Estimates, from a fitted model

# ML-estimated highest Γ-point phonon frequency [THz]; ML-estimated linear thermal expansion coefficient [10⁻⁶/K]; ML-estimated formation enthalpy [eV per atom]; ML-estimated volume per atom V₀ [Å³]
Sr3MnSb6O13 | 22.0, 11.8, -2.04, 17.52
VS$_{1.88}$Se$_{0.12}$ | 12.7, 15.2, -0.96, 17.60
Mg$_2$As$_{1.79}$P$_{0.21}$O$_7$ | 32.4, 6.8, -2.24, 11.70
NdAgS$_3$ (Pnma) | 11.0, 13.9, -1.27, 21.3
Ba3Ga2Si3O12 | 30.4, 8.7, -3.12, 14.20
Sr$_2$Mg(ClO)$_2$ (I4/mmm) | 15.3, 17.1, -3.03, 17.93
NaSb$_2$O$_5$ | 25.0, 11.4, -1.72, 12.35
Mn$_{0.37}$Fe$_{0.63}$CO$_3$ (R$\bar{3}$c) | 43.3, 11.5, -1.65, 10.10
Ca$_2$SrBN$_3$ | 51.7, 12.0, -1.15, 15.82
Hf$_{0.5}$Zr$_{0.5}$MnO$_4$ | 23.2, 6.4, -2.83, 10.57
Ca$_2$BeGe$_2$O$_7$ | 28.2, 9.0, -2.72, 12.44
Zn2NaClO6 | 33.6, 23.4, -1.09, 12.49
Al2Ru2Se | 12.2, 10.4, -0.66, 15.56
MoSe$_{1.3}$S$_{0.7}$ | 13.1, 8.7, -0.85, 19.28
LaRhB | 19.3, 8.6, -0.64, 17.90
K1.5Rb4.5MnCl8 | 6.33, 32.4, -2.14, 31.8
Tl$_2$FeC$_5$S$_6$O | 46.0, 15.6, -0.09, 23.0
HPF6 | 52.7, 33.3, -2.46, 12.37
PtSrN$_2$ (P6$_3$/mmc) | 25.9, 10.9, -0.45, 15.15
F$_2$ | 33.2, 44.1, -0.22, 15.15
Ni$_2$InPO$_6$ | 30.5, 9.3, -1.92, 10.80
KCrVO$_6$ (P2$_1$/c) | 31.5, 23.2, -2.06, 15.03
Li2Co(MoO4)2 | 27.4, 15.6, -2.04, 11.83
AsPS | 15.1, 18.9, -0.18, 24.2
LiEuO$_2$ | 16.1, 12.9, -2.95, 12.55
La$_2$Ti$_2$Se$_7$ (Fd$\bar{3}$m) | 8.25, 16.1, -1.69, 24.1
Sr3.42Dy0.58Bi3 | 4.50, 16.3, -1.03, 35.9
CsI$_{0.96}$Cl$_{0.04}$ | 2.14, 49.5, -1.83, 47.3
Li$_2$CuBr$_4$ | 10.3, 30.2, -1.25, 23.7
Ba2ZrF8(H2O)6 | 78.7, 22.8, -2.18, 10.57
MgZnF4 (I41/a) | 16.2, 10.5, -3.25, 11.27
La$_6$O$_4$ClN$_3$ (Pnma) | 19.2, 10.9, -2.83, 18.59